| Compound | Symmetry | System | Method | Remark | Result |
|---|---|---|---|---|---|
| tetragonal VNi3 (001)/cubic ZnTe (110) interface | - | - | ML-r²SCAN+rVV10 with HSE06 band edges | this method failed a lab check | φBn 0.8 eV |
| amorphous Si15Te85 | - | - | ML-r²SCAN+rVV10 | a learned potential made the glass | density (d) 5.1 g/cm3 |
| amorphous Hf44Mo25Ge23P8 oxide | - | - | ML-r²SCAN with HSE06's shift | a learned potential made the glass; this method failed a lab check | estimated band gap energy by the Tauc method 4.1 eV |
| Nb (110) on top of NiGe (011) | - | - | ML-r²SCAN+rVV10 | this method failed a lab check | interfacial work of separation 3.4 J m-2 |
| SrSnO3/LaIn0.5Lu0.5O3 heterojunction grown on CaHf0.25Ti0.75O3(001) | - | - | an ML model of a dielectric-dependent hybrid+SOC | this method failed a lab check | conduction band discontinuity ΔEc (positive if higher in LaIn0.5Lu0.5O3) 2.5 eV |
| C26H18Cl2O2Pd | P-1 | - | ML-HSE | - | estimated energy band gap 3.0 eV |
| monoclinic ZrS3 (001) covered by trigonal CaCd2As2 (0001), fit 2 | - | - | ML-r²SCAN+rVV10 with HSE06 band edges | - | valence band discontinuity ΔEv (positive if higher in CaCd2As2) 1.9 eV |
| amorphous Ir65B29Ca6 oxynitride with 25% N | - | - | ML-r²SCAN with HSE06's shift | a learned potential made the glass; this method failed a lab check | estimated band gap energy by the Tauc method 3.2 eV |
| Y6Mg2HgTe3O9 | P-1 | - | ML-r²SCAN+rVV10 | - | effective mass of a hole (m*h) 0.6 mₑ |
| CaCuMnOF6 | Ima2 | - | ML-r²SCAN | - | formation energy from the elements -2.8 eV atom⁻¹ |
| R-3m SrCN2(01-12) on I-42d CuInS2(101) | - | - | ML-r²SCAN+rVV10 with HSE06 band edges | - | valence band discontinuity ΔEv (positive if higher in SrCN2) -1.1 eV |
| langasite-type Ca3Al3NbSi2O14 | - | Ti_Al defect | ML-HSE | further charges may be stable | acceptor ionization energy (-/0) 4.9 eV |
| Mg9Ag6Sb8 | F-43m | - | ML-r²SCANh | - | estimated energy band gap 0.5 eV |
| ScRh3Ge2 | P6mm | (11-22) face | ML-GGA-PBEsol | - | surface energy 1.7 J m-2 |
| Zr3SnN | Pm-3m | (1 0 0) face | ML-GGA-PBEsol | - | surface energy 1.3 J m-2 |
| SrCa12ZnNiO | P-3m1 | - | ML-r²SCAN | - | modulus of elasticity in shear 11 GPa |
| MgAl4O7 | C2/c | - | ML-r²SCAN+rVV10 | - | bulk elastic modulus 139 GPa |
| Mo3Ge on 4H-SiC(0001) | - | - | ML-r²SCAN with HSE06 band edges | this method failed a lab check | φBn 1.1 eV |
| amorphous Ni76P13Zr7Si4 | - | - | ML-r²SCAN | a learned potential made the glass | density (d) 8.1 g/cm3 |
| amorphous Fe55Ba45 oxynitride with 50% N | - | - | ML-r²SCAN with HSE06's shift | a learned potential made the glass; this method failed a lab check | estimated band gap energy by the Tauc method 2.9 eV |
| YMg35B4Ir5 | P4/mmm | - | ML-r²SCAN | - | plasma frequency 3.1 eV |
| face-centered tetragonal indium metal | - | dilute Cr impurity | ML-r²SCAN | - | solution energy E_sol (elemental solute reference) 0.8 eV |
| BaPt3Al2 | P6/mmm | - | ML-MS2 | - | estimated energy band gap 0.0 eV |
| K3InFePt2O7 | P1 | - | ML-r²SCAN | without LO-TO splitting | ω_max(Γ) 674 cm-1 |
| C8H9N3S | P2_1 | - | ML-r²SCAN+rVV10 | - | formation energy from the elements 0.0 eV atom⁻¹ |
| rutile-type RuO2 (110) on a trigonal BaMg2P2 (0001) substrate | - | - | ML-r²SCAN+rVV10 | this method failed a lab check | interfacial work of separation 1.7 J m-2 |
| Ta2TlInF6 | P-6m2 | - | ML-r²SCAN | - | formation energy from the elements -2.5 eV atom⁻¹ |
| Li3BaTa4O12 | Im-3 | - | ML-r²SCAN | - | electrical resistivity at 300 K 33 μΩ-cm |
| NaSrAs | P4/nmm | (101) surface | ML-r²SCAN | - | r²SCAN adsorption energy of OOH 2.2 eV |
| ordered Sc0.5Al0.5N | Pmc2_1 | Ga_N defect | ML-HSE | further charges may be stable | acceptor ionization energy (-/0) 3.0 eV |
| elemental ruthenium | P6_3/mmc | dilute Mo impurity | ML-r²SCAN | - | solution energy E_sol (elemental solute reference) -0.2 eV |
| film of GaNb on a-SiO2 | - | - | ML-r²SCAN | a learned potential made the glass | unrelaxed work of separation 0.3 J m-2 |